ML-GW (G0W0 from r2SCAN) predicts that BeZnGe2As4 (I-4) has a predicted direct gap E_g^dir of 1.5 eV.

ML-HSE06 predicts that RbAgZrSe3 (No. 11) has a predicted direct gap E_g^dir of 1.3 eV.